Machine-learning estimates, not calculations

According to ML-r2SCAN+rVV10, the PdCoO₂(0001)/AlB₂(0001) interface has a work of separation of 5.9 J/m².

At the ML-r2SCAN+rVV10 level, Au(001) on V2O5(001) (shcherbinaite structure) (remark: this method failed a lab check: a work of adhesion's change between two substrates) shows a work of separation of 0.6 J/m².

At the ML-r2SCAN+rVV10 level, TiB(210) (FeB structure) covered by Ce(111) (remark: this method has passed no lab check, and failed one on pairs that react) shows a work of separation of 3 J/m².

At the ML-r2SCAN+rVV10 level, the Cr₃C(011)/BaBr₂(001) interface (remark: this method failed a lab check: work of separation) shows a work of separation of 1.4 J/m².

According to ML-r2SCAN+rVV10, the BaZnO₂(011̄2)/KMgH₃(110) interface has a work of separation of 1.6 J/m².

At the ML-r2SCAN+rVV10 level, the HfIr₃(100)/cubic LaAlO₃(100) interface (remark: this method failed a lab check: work of separation) shows a work of separation of 3 J/m².

According to ML-r2SCAN+rVV10, P63/mmc ZrNi3(10-10) on P21212 Pd7Se4(100) has a work of separation of 3.4 J/m².

According to ML-r2SCAN+rVV10, the TiSi₂(021) (Cmcm)/Ni(111) interface has a work of separation of 3.8 J/m².

At the ML-r2SCAN+rVV10 level, the PrPt₂(100)/Cr₃C₂(001) interface shows a work of separation of 3.9 J/m².

According to ML-r2SCAN+rVV10, the Mn₂Au(001)/NdSF(001) interface (remark: this method failed a lab check: work of separation) has a work of separation of 1.6 J/m².

According to ML-r2SCAN+rVV10, the Rb₂PtCl₆(111)/PtS(100) interface has a work of separation of 0.7 J/m².

At the ML-r2SCAN+rVV10 level, HfN(001) (rock salt structure) covered by Ta(110) (remark: this method has passed no lab check, and failed one on pairs that react) shows a work of separation of 3.6 J/m².

At the ML-r2SCAN+rVV10 level, P63/mmc Ti3AlC2(0001) on P42/mnm RuO2(101) shows a work of separation of 5.6 J/m².

At the ML-r2SCAN+rVV10 level, the Ti₂AlN(0001)/SrMg(110) interface shows a work of separation of 2.2 J/m².

At the ML-r2SCAN+rVV10 level, the Al(111)/Li₂CeP₂(101̄1) interface (remark: this method failed a lab check: work of separation) shows a work of separation of 1.1 J/m².

At the ML-r2SCAN+rVV10 level, PdSi(011) (MnP structure) covered by CoAl(110) (remark: this method has passed no lab check, and failed one on pairs that react) shows a work of separation of 3 J/m².

At the ML-r2SCAN+rVV10 level, the Zr₅Al₃C(101̄0)/MoP(101̄0) interface shows a work of separation of 3.3 J/m².

According to ML-r2SCAN+rVV10, the CsICl₂(011̄2)/KTaO₃(110) interface has a work of separation of 0.5 J/m².

According to ML-r2SCAN+rVV10, the Ag(100)/SrHg(110) interface has a work of separation of 1.7 J/m².

At the ML-r2SCAN+rVV10 level, P-3m1 Nd2O2S(0001) on R-3m Ge4As2Te7(0001) shows a work of separation of 0.5 J/m².

According to ML-r2SCAN+rVV10, the body-centered cubic W(100)/ScPd₃(100) interface has a work of separation of 4.4 J/m².

At the ML-r2SCAN+rVV10 level, the BaMg₂As₂(0001)/K₂O(111) interface shows a work of separation of 1.4 J/m².

At the ML-r2SCAN+rVV10 level, the PtSi(100)/ThNi₂(0001) interface shows a work of separation of 4.1 J/m².

According to ML-r2SCAN+rVV10, the ZrRh₃(100)/PtGe₂(101) interface has a work of separation of 3.8 J/m².

At the ML-r2SCAN+rVV10 level, the Ba₃V₂O₈(011̄2)/Li₂Te(110) interface shows a work of separation of 0.6 J/m².

According to ML-r2SCAN+rVV10, the SiO₂(001) (P4₁2₁2)/BAs(110) interface has a work of separation of 1.5 J/m².

According to ML-r2SCAN+rVV10, the cubic CdSe(110)/BeS(110) interface has a work of separation of 0.2 J/m².

According to ML-r2SCAN+rVV10, P-6m2 WC(10-10) on Ibam SiSe2(110) (remark: this method failed a lab check: work of separation) has a work of separation of 0.4 J/m².

At the ML-r2SCAN+rVV10 level, the CuCrO₂(11̄02)/Hf₂N₂S(0001) interface shows a work of separation of 1.6 J/m².

According to ML-r2SCAN+rVV10, P63/mcm Zr5Si3(10-10) on P63/mmc Nb2AlC(0001) has a work of separation of 4.7 J/m².

At the ML-r2SCAN+rVV10 level, the Mg₃Sb₂(011̄1)/KNdTe₂(101̄1) interface shows a work of separation of 0.7 J/m².

At the ML-r2SCAN+rVV10 level, the Ti₂AlN(0001)/TiN(100) interface shows a work of separation of 3.2 J/m².